Q: What does ML-DFT-r2SCAN give for Ga10Mn15Se9S6 in Pmmm?
A: The mean sound speed is 2.72 km/s.

Task: estimate the ML-DFT-r2SCAN result for MgFRhSn2 in P4/nmm.
Answer: elastic constant (C33) 112 GPa

Task: estimate the ML-DFT-r2SCAN result for Ga4PtRhY2 in Amm2.
Answer: reflectance (633 nm) 53.9 %

Q: What does ML-r2SCAN+rVV10 give for TaSrTe3 in Pnma?
A: The permittivity at 633 nm (ε1) is 7.7.